Surrogate-model predictions

* 413 MAX phase AlTi$_{4}$N$_{3}$(0001) deposited on cubic PbSe(100): surrogate r2SCAN+rVV10 (remark: this method failed a lab check: work of separation) work of separation W$_{sep}$ 3.11 J/m2
* cubic MgSe$_{2}$(100) deposited on cubic Hg$_{3}$S$_{2}$Cl$_{2}$(100): surrogate r2SCAN+rVV10 work of separation W$_{sep}$ 0.97 J/m2
* tetragonal TiAl(001) deposited on cubic MnO(100): surrogate r2SCAN+rVV10 (remark: this method failed a lab check: work of separation) work of separation W$_{sep}$ 2.93 J/m2
* rhombohedral MoS$_{2}$(0001) deposited on cubic Xe(111): surrogate r2SCAN+rVV10 work of separation W$_{sep}$ 0.15 J/m2